ML-r2SCAN predicts that TiNiIr2 (space group I4/mmm) has a λ_dip (reflectance) of 678 nm.
ML-r2SCAN gives LaTi3NbC6 (space group R-3m) a λ_dip (reflectance) of 507 nm.
ML-r2SCAN predicts that W3Al4 (space group I4/mmm) has a λ_dip (reflectance) of 589 nm.
ML-r2SCAN predicts that LaTiSn5 (space group P4/mmm) has a λ_dip (reflectance) of 472 nm.
ML-r2SCAN predicts that Hf5ZnSnSb2 (space group Cmcm) has a λ_dip (reflectance) of 455 nm.
ML-r2SCAN gives Si42Bi2As7Pt14O5 (space group R3m) a λ_dip (reflectance) of 607 nm.
ML-r2SCAN predicts that CaPdAs (space group P63/mmc) has a λ_dip (reflectance) of 663 nm.
ML-r2SCAN predicts that CeGa2In (space group Fm-3m) has a λ_dip (reflectance) of 506 nm.
ML-r2SCAN gives TiNbMoCu (space group P4mm) a λ_dip (reflectance) of 489 nm.
ML-r2SCAN gives cubic antiperovskite Cr3GeN a λ_dip (reflectance) of 446 nm.
ML-r2SCAN predicts that Sr2In (space group Pnma) has a λ_dip (reflectance) of 510 nm.
ML-r2SCAN gives Sc4NiAl2Ru (space group P-4m2) a λ_dip (reflectance) of 547 nm.
ML-r2SCAN predicts that La3Co3SiRu9 (space group Amm2) has a λ_dip (reflectance) of 489 nm.
ML-r²SCAN+rVV10 gives YMn2Sb2 (space group P-3m1) a λ_dip (reflectance) of 531 nm.
ML-r2SCAN gives Ca5Ag4Ga (space group P4/mmm) a λ_dip (reflectance) of 511 nm.
ML-r2SCAN predicts that TiIn4Cr (space group P4/mmm) has a λ_dip (reflectance) of 493 nm.